Task: estimate the ML-RPBE result for orthorhombic Eu₃Dy₂Si₃(170) (Cmm2).
Answer: hydrogen adsorption energy calculated with the RPBE functional -0.78 eV

Task: estimate the ML-r2SCAN meta-GGA result for the (221) surface of FeSn2Ge (Cmce).
Answer: r2SCAN Ead(NH₃) -0.72 eV

Task: estimate the ML-RPBE result for tetragonal TbFeGe(101) (I4₁md).
Answer: sulfur adsorption energy calculated with the RPBE functional -2.75 eV

Q: What does an ML model of the study of adsorption in HSE06 (starting from r2SCAN's structures) give for orthorhombic NbNiSi(112) (Pnma)?
A: The hybrid-DFT (HSE06) adsorption energy for *F is -1.52 eV.

Q: What does ML-RPBE give for trigonal ZrNb₂C₂(0001) (P-3m1)?
A: The carbon adsorption energy calculated with the RPBE functional is 1.22 eV.

Q: What does ML-RPBE give for the (101) surface of ZrGeO4 (I41/amd)?
A: The sulfur adsorption energy calculated with the RPBE functional is 1.23 eV.

Q: What does an ML model of the study of adsorption in HSE06+D4 (starting from r2SCAN+rVV10's structures) give for the (010) surface of Ca3Zn3Al2 (Cmcm)?
A: The CO adsorption energy (HSE06+D4) is -1.34 eV.

Task: estimate the ML model of the study of adsorption in HSE06 (starting from r2SCAN's structures) result for orthorhombic InNiZn₄(001) (Pmma).
Answer: hybrid-DFT (HSE06) adsorption energy for *H -0.01 eV

Q: What does ML-r2SCAN meta-GGA give for hexagonal La₃NiPd₂Sn₃(11-22) (P-62m)?
A: The F adsorption energy (r2SCAN) is -2.54 eV.

Task: estimate the ML-RPBE result for orthorhombic SnSr(011) (Pnma).
Answer: hydrogen adsorption energy calculated with the RPBE functional -0.05 eV

Q: What does an ML model of the study of adsorption in HSE06+D4 (starting from r2SCAN's structures) give for the (122) surface of V6WFe (Amm2)?
A: The CO adsorption energy (HSE06+D4) is -3.15 eV.

Task: estimate the ML-RPBE result for triclinic Ti₁₀N₈H(11-2) (P-1).
Answer: RPBE-calculated adsorption energy E_ads for OH -1.28 eV